Note: every value here is a machine-learned estimate of the named method's result; none was calculated or measured. Some random noise has been added.

System: V3Ge on SiGe(001) with the C interstitial at the interface (remark: an idealized interface); functional: ML-predicted r2SCAN; best-site segregation energy: -2.9 eV.
The ML-predicted r2SCAN+rVV10 prediction for the interfacial work of separation of Sn(100) bonded to TaSi2(10-11) (C40 structure) with 9.0e14 Ti atoms per square centimetre in between (remark: this method has passed no lab check, and failed one on pairs that react) is 2.08 J/m².
Within ML-predicted HSE06, the binding energy (drop in energy from two distant neutral defects to one neutral pair) for a defect pair in monolayer MoSe2 with one F atom in place of a host Se atom next to the S-on-Se substitution comes to 0.33 eV.
For the Pd interstitial in the interfacial region of ZrSi2/SiGe(110) (remark: an idealized interface), the ML-predicted r2SCAN dopant segregation energy is -2.14 eV.
For the Mn_Ga substitutional defect with Ni on the Ga sublattice as its nearest neighbour in zinc-blende GaAs, ML-predicted HSE06 gives the pairing energy (isolated neutral defects minus neutral pair, positive if bound) as 0.3 eV.
